Calculated results with some random noise added

{"compound": "sinoite (Si2N2O)", "system": "Al on the Si site paired with an Al_Si substitution", "method": "approximate HSE06", "binding energy for Al_Si(-1) + Al_Si(0) → Al_Si–Al_Si(-1) [eV]": 0.26}
{"compound": "wurtzite AlN", "space_group": "P63mc", "system": "Ge substituting for Al next to Ti on the Al sublattice", "method": "approximate HSE06", "equilibrium binding energy at the conduction band's bottom [eV]": 0.31}
{"compound": "monoclinic ZrO2", "space_group": "P21/c", "system": "nearest-neighbor pair of a vacancy on the O site and Hf at a Zr site", "method": "approximate HSE06", "ε(+1/0) − E_V [eV]": 4.69}
{"compound": "2H-WS2", "space_group": "P63/mmc", "system": "Cl on S's site next to interstitial H", "method": "approximate HSE06", "binding energy evaluated at the conduction band's bottom [eV]": 0.95}
{"compound": "θ-Al2O3", "system": "vacancy of O next to interstitial H", "method": "approximate HSE06", "remark": "the atom fills the vacancy", "+3/+1 level relative to the VBM [eV]": 2.15}
{"compound": "4H-SiC", "system": "Ge atom occupying a Si site next to substitutional O on the C sublattice", "method": "approximate HSE06", "charge-conserving binding energy for Ge_Si(0) + O_C(+1) → Ge_Si–O_C(+1) [eV]": 0.43}
{"compound": "Hf0.5Zr0.5O2 in hafnia's polar orthorhombic form, with Hf and Zr in alternate (001) planes", "system": "La_Zr substitution beside a carbon atom occupying an oxygen site", "method": "approximate HSE06", "-1/-3 ionization level above the VBM [eV]": 3.79}
{"compound": "rhombohedral LaAlO3", "system": "N-on-O substitution adjacent to substitutional Mg on the Al site", "method": "approximate HSE06", "remark": "Mg_Al–N_O(+1) has rearranged away from the named sites; the host may rearrange around Mg_Al–N_O(+1)", "transition level above valence band (+2/+1) [eV]": 1.7}